ML estimates for real and hypothetical materials (not calculations)

When hexagonal Ta$_{4}$AlN$_{2}$Au (P$\bar{6}$m2, No. 187) is calculated with ML-r²SCAN, the states at Fermi level with spin-orbit coupling is 0.35 per eV per atom. When orthorhombic Hf$_{2}$Ni$_{2}$Zn$_{3}$ (Immm, No. 71) is calculated with ML-r²SCAN, the lowest plasmon is 15 eV. When monoclinic Ti$_{3}$RuO$_{8}$ (P2/m, No. 10) is calculated with ML-r2SCAN+U, the largest atomic moment is 1.2 μB. When Ta2Ti3Ge (P63/mmc) is calculated with ML-r²SCAN, the daylight through a 10 nm film is 21 %. We ran ML-HSE06 + SOC on the GaN/In$_{0.25}$Al$_{0.125}$Ga$_{0.625}$N heterojunction, coherently strained to (0001)-oriented AlN and found that its predicted second layer's gap is 2.4 eV. We ran ML-r2SCAN+rVV10 on monoclinic Sn$_{2}$Ge$_{3}$Rh$_{4}$Se$_{12}$ (P2$_{1}$, No. 4) (at 300 K) and found that its frequency below which heat is carried (50%) is 35 cm-1. When triclinic CrW$_{2}$TeO$_{12}$ (P1, No. 1) is calculated with ML-r2SCAN shifted to the HSE06 gap, the refractive index at 589 nm is 2.5. We ran ML-r²SCAN on tetragonal HfNbMn (I4mm, No. 107) and found that its universal anisotropy index is 0.5.